# Output of a DFT surrogate for real and hypothetical materials

Q: What does ML-HSE06 with spin–orbit coupling give for the Cd0.5Mg0.5S0.9375Te0.0625/Al0.625In0.375P heterojunction, pseudomorphic on Al0.8125Ga0.1875As(001) (remark: this method failed a lab check)?
A: The valence band offset of Cd0.5Mg0.5S0.9375Te0.0625 with respect to In0.375Al0.625P is -0.7 eV.

Q: What does ML-HSE06 with spin–orbit coupling give for the Ge0.875Si0.125/Ge heterojunction, pseudomorphic on Cd0.625Mg0.375S(110) (remark: this method failed a lab check)?
A: The valence band offset of Si0.125Ge0.875 with respect to Ge is -0.1 eV.

Q: What does ML-HSE06 with spin–orbit coupling give for Ge/Si0.71875Ge0.28125 on Si0.5Ge0.5(001) (remark: this method failed a lab check)?
A: The valence band offset of Ge with respect to Si0.71875Ge0.28125 is 0.7 eV.

Task: estimate the ML-HSE06 with spin–orbit coupling result for the In0.375Al0.1875Ga0.4375As/InP heterojunction, pseudomorphic on InP(001) (remark: this method failed a lab check).
Answer: valence band offset of In0.375Al0.1875Ga0.4375As with respect to InP 0.4 eV

Task: estimate the ML-HSE06 with spin–orbit coupling result for the In0.3125Ga0.6875As0.125Sb0.875/In0.4375Al0.3125Ga0.25As heterojunction, pseudomorphic on InP(001) (remark: this method failed a lab check).
Answer: valence band offset of In0.3125Ga0.6875As0.125Sb0.875 with respect to In0.4375Al0.3125Ga0.25As 1.0 eV

Task: estimate the ML-HSE06 with spin–orbit coupling result for the Al0.875In0.125Sb/In0.1875Ga0.8125As0.1875Sb0.8125 heterojunction, pseudomorphic on GaAs(001) (remark: this method failed a lab check).
Answer: valence band offset of In0.125Al0.875Sb with respect to In0.1875Ga0.8125As0.1875Sb0.8125 -0.3 eV

Q: What does ML-HSE06 with spin–orbit coupling give for the AlSb0.4375As0.5625/Ga0.375In0.625As heterojunction, pseudomorphic on InAs(001) (remark: this method failed a lab check)?
A: The valence band offset of AlAs0.5625Sb0.4375 with respect to In0.625Ga0.375As is -0.1 eV.

Task: estimate the ML-HSE06 with spin–orbit coupling result for the Ga0.1875In0.8125As/In0.1875Al0.0625Ga0.75As0.375Sb0.625 heterojunction, pseudomorphic on InAs(001) (remark: this method failed a lab check).
Answer: valence band offset of In0.8125Ga0.1875As with respect to In0.1875Al0.0625Ga0.75As0.375Sb0.625 -0.4 eV

Task: estimate the ML-HSE06 with spin–orbit coupling result for the Ga0.875In0.125As/Ge0.75Si0.25 heterojunction, pseudomorphic on GaAs(001) (remark: this method failed a lab check).
Answer: valence band offset of In0.125Ga0.875As with respect to Si0.25Ge0.75 -0.3 eV

Task: estimate the ML-HSE06 with spin–orbit coupling result for the In0.4375Ga0.5625As0.125P0.875/AlSb0.125As0.875 heterojunction, pseudomorphic on In0.17Ga0.83As(110) (remark: this method failed a lab check).
Answer: valence band offset of In0.4375Ga0.5625As0.125P0.875 with respect to AlAs0.875Sb0.125 0.0 eV

Task: estimate the ML-HSE06 with spin–orbit coupling result for the InP/In0.6875Ga0.3125As0.125P0.875 heterojunction, pseudomorphic on InP(001) (remark: this method failed a lab check).
Answer: valence band offset of InP with respect to In0.6875Ga0.3125As0.125P0.875 -0.2 eV

Task: estimate the ML-HSE06 with spin–orbit coupling result for the Ga0.875Al0.125Sb/InSb0.0625As0.9375 heterojunction, pseudomorphic on In0.8125Al0.1875As(001) (remark: this method failed a lab check).
Answer: valence band offset of Al0.125Ga0.875Sb with respect to InAs0.9375Sb0.0625 0.5 eV